Estimated by a model fitted to DFT

monoclinic HfO2 in P21/c, In at a Hf site paired with a Be atom at an interstitial site by ML-HSE06 (remark: shallow levels aren't counted) → location of ε(-2/-3) above the valence band edge 5.63 eV
wurtzite GaN, Mg on Ga's site next to interstitial Fe by ML-predicted HSE06 (remark: shallow levels aren't counted) → +2/+1 ionization level above the VBM 0.76 eV
diamond cubic Si in Fd-3m, 1NN complex of the Zn_Si substitutional defect with the Na interstitial by ML-HSE06 (remark: shallow levels aren't counted) → transition level above valence band (0/-1) 0.26 eV
4H-SiC in P63mc, interstitial K atom immediately neighbouring Zn on the C sublattice by ML-HSE06 (remark: shallow levels aren't counted) → location of ε(0/-1) above the valence band edge 1.3 eV
crystalline InGaZnO4, with Ga and Zn ordered in rows, complex of the Zn monovacancy and Nb at a site normally held by In at nearest-neighbour separation by ML-estimated HSE06 (remark: shallow levels aren't counted) → energy of the +1/0 transition above the valence band top 0.6 eV
zinc-blende ZnS, V_Zn-O_i complex by surrogate HSE06 (remark: shallow levels aren't counted) → transition level above valence band (0/-1) 1.2 eV
baddeleyite (ZrO2), Ag_Zr-Ba_Zr complex by ML-HSE06 (remark: shallow levels aren't counted) → energy of the -3/-5 transition above the valence band top 2.59 eV
beta-Si3N4, nearest-neighbor pair of a Be atom at an interstitial site and substitutional B on the Si sublattice by ML-predicted HSE06 (remark: shallow levels aren't counted) → +1/-1 charge-state transition energy above the VBM 4.23 eV
rutile TiO2, Na on the Ti site next to a Cr atom at an interstitial site by ML-HSE06 (remark: shallow levels aren't counted) → transition level above valence band (+2/0) 0.65 eV
rock-salt MgO, C interstitial adjacent to the In_Mg substitutional defect by ML-estimated HSE06 (remark: shallow levels aren't counted) → transition level above valence band (+1/0) 4.04 eV
α-Al2O3, substitutional C on the O site directly beside the Nb_Al substitutional defect by estimated HSE06 (remark: shallow levels aren't counted) → +5/+4 thermodynamic level (from VBM) 1.33 eV
alpha-quartz GeO2, Ni on Ge's site next to Y on Ge's site by surrogate HSE06 (remark: shallow levels aren't counted) → +1/0 level relative to the VBM 1.35 eV
wurtzite AlN, Nb substituting for Al and the Ni_Al substitutional defect on neighbouring sites by ML-HSE06 (remark: shallow levels aren't counted) → transition level above valence band (+2/+1) 0.31 eV
zinc-blende AlAs in F-43m, F_As-Hf_Al pair by estimated HSE06 (remark: shallow levels aren't counted) → transition level above valence band (+3/+2) 0.4 eV
zircon-type HfSiO4, Mg on Si's site next to Na on Si's site by estimated HSE06 (remark: shallow levels aren't counted) → ε(+1/0) above the valence band maximum 1.3 eV
A-La2O3, Cl on O's site next to interstitial Ni by ML-predicted HSE06 (remark: shallow levels aren't counted) → (+1/0) level measured from the valence band maximum 4.78 eV
β-Ga2O3, nearest-neighbour configuration of Fe on the Ga sublattice and one B atom in place of a host Ga atom by ML-predicted HSE06 (remark: shallow levels aren't counted) → ε(0/-1) referenced to the valence band edge 3.69 eV
zinc-blende GaAs, 1NN complex of the Re-on-Ga substitution with Cl occupying one As site by ML-predicted HSE06 (remark: shallow levels aren't counted) → energy of the +1/0 transition above the valence band top 0.98 eV
rutile SnO2, one Mg atom in place of a host Sn atom with the N_O substitutional defect as its nearest neighbour by estimated HSE06 (remark: shallow levels aren't counted) → location of ε(+3/+2) above the valence band edge 1.23 eV
zircon-type ZrSiO4, nearest-neighbor pair of substitutional tungsten on the silicon sublattice and substitutional carbon on the silicon sublattice by ML-predicted HSE06 (remark: shallow levels aren't counted) → thermodynamic charge transition level (0/-2) from the valence band 5.52 eV
wurtzite ZnO in P63mc, interstitial Ni next to interstitial O by estimated HSE06 (remark: shallow levels aren't counted) → transition level above valence band (+2/+1) 0.89 eV
h-BN, S substituting for N next to Zn substituting for B by ML-estimated HSE06 (remark: shallow levels aren't counted) → (+1/0) level measured from the valence band maximum 0.74 eV
cubic BAs in F-43m, Ba on B's site next to Ca on B's site by surrogate HSE06 (remark: shallow levels aren't counted) → transition level for +2/+1 relative to the VBM 0.16 eV
antiferrodistortive SrTiO3, N substituting for O adjacent to an extra O atom between lattice sites by estimated HSE06 (remark: shallow levels aren't counted) → thermodynamic charge transition level (+7/+5) from the valence band 0.57 eV